These notes report only estimates from a machine-learned model of what the named methods would give, not calculations or measurements. Some random noise has been added.

The ML-predicted HSE06 data give the defect-pair binding energy for the nearest-neighbour configuration of one Mn atom in an interstitial position and Zr on a host lattice site in Ge (remark: all defects neutral) as 2.3 eV.
Our ML-predicted HSE06 estimate of the pairwise binding energy for Bi occupying one Ge site and the Bi_Ge substitutional defect side by side in SiGe (remark: all defects neutral) is 0.3 eV.
The short answer is that the ML-predicted r2SCAN segregation energy (energy change on moving the dopant from inside the semiconductor to its most stable interface site) for substitutional Ga on the Si site at the interface between amorphous TaYO4 and Si(001) (remark: an idealized interface; a learned potential made the glass) is about 0.1 eV.
Method: ML-predicted r2SCAN; property: relaxed work of separation; structure: Rh(001) deposited over Cl at a dose of 7.6e14 cm^-2 on In2O3(110) (bixbyite structure) (remark: not checked against measurements); value: 0.1 J/m².
Here the defect binding energy (pair and separate parts all uncharged, positive means bound) for the 1NN complex of In on a host lattice site with interstitial Zr in germanium is given by ML-predicted HSE06 as about 1.8 eV.
Based on ML-predicted r2SCAN+rVV10, the relaxed interfacial work of separation for Re(0001) in contact with ZnO(10-10) (wurtzite structure) across an interface containing 12.9 S atoms per square nanometre (remark: this method failed a lab check: a work of adhesion's change between two substrates) is estimated at about 0.5 J/m².
We report the ML-predicted r2SCAN interface segregation energy (lowest-energy interface site minus semiconductor bulk site) for the Be-on-Si substitution at the interface of NbCr2 on Si(001) (remark: an idealized interface) as about -2.3 eV.
ML-predicted HSE06 puts the defect-pair binding energy (all species neutral, positive for attraction) for a single Sc atom replacing W adjacent to the O-on-S substitution in WS2 (P63/mmc) at 0.51 eV.
Within the ML-predicted r2SCAN approximation, the interfacial segregation energy (energy at the preferred interface site, taking the semiconductor interior as zero) for an extra Al atom between lattice sites at the interface that SiGe(001) forms with amorphous Al0.6Hf0.4O1.7 (remark: an idealized interface; a learned potential made the glass) takes the value about -4.0 eV.
Modelling one Sn atom in place of a host Si atom in the interfacial region of WGe2 (MoSi2 type)/Si(001) (remark: an idealized interface) with ML-predicted r2SCAN, one finds that the dopant segregation energy (best interface site relative to the semiconductor interior, negative if the interface is preferred) is -0.3 eV.
The ML-predicted r2SCAN interfacial segregation energy for a single vanadium interstitial at the interface between Gd5Si3 and Si(111) (remark: an idealized interface) is -2.02 eV.
Property: complex binding energy (sum of the two neutral formation energies minus that of the neutral pair); system: Se on the O sublattice and an interstitial Mo atom on neighbouring sites in HfO2 (P21/c); ML-predicted HSE06 value: about 0.1 eV.
For Ir(111) on HfO2(110) (polar orthorhombic hafnia structure) with S impurities at 1.2e15 cm⁻² between them (remark: not checked against measurements), we find the ML-predicted r2SCAN relaxed work of separation (cost per unit area of detaching the film, with the impurity on the more favourable face) to be 0.20 J/m2.
With ML-predicted r2SCAN, the interfacial segregation energy for the Mo interstitial at an interface site in the AuCu3 (relaxed from COD 9013496)/Si(001) stack (remark: an idealized interface) is -1.3 eV.
In ML-predicted r2SCAN, the work of adhesion (energy per area to part the interface into relaxed surfaces, leaving the impurity where the energy is lower) associated with the Au(001)-on-TaN-ended ε-Fe2N-type Ta2N(10-11) interface carrying 7.8e14 O atoms per square centimetre (remark: not checked against measurements) is 0.15 J/m2.
ML-predicted r2SCAN predicts the work of adhesion (energy per area to part the interface into relaxed surfaces, leaving the impurity where the energy is lower) for Re(0001) bonded to molybdenum disilicide-type MoSi2(001) with a sheet density of 3.5e14 B atoms per cm² in between (remark: not checked against measurements) to be 3.7 J/m².
The ML-predicted HSE06 functional places the total binding energy (energy released on assembling the neutral cluster from isolated neutral defects) for a vacancy whose nearest neighbours include three As and one Al in Si at 6.1 eV.
For the F-on-Ge substitution and interstitial Cu on neighbouring sites in SiGe, ordered as zinc blende (the real alloy is random), ML-predicted HSE06 gives the defect-pair binding energy (all species neutral, positive for attraction) as about 2.72 eV.
